Estimated by a model fitted to DFT

Calculations on a film of CrO2(110) on ZrB2(10-11) with ML-estimated r2SCAN+rVV10 yield a separation work of 3.05 J/m2.

With ML-estimated r2SCAN+rVV10, we obtain for a film of Ta(100) on BiGaO3(001) (remark: this method failed a lab check: work of separation) a separation work of 2.55 J/m2.

Calculations on a film of Ru5Si3(010) on LaSF(001) with ML-estimated r2SCAN+rVV10 (remark: this method failed a lab check: work of separation) yield a separation work of 1.66 J/m2.

Calculations on a film of Zr3Te(100) on ZnSb(100) with ML-estimated r2SCAN+rVV10 (remark: this method failed a lab check: work of separation) yield a separation work of 2.07 J/m2.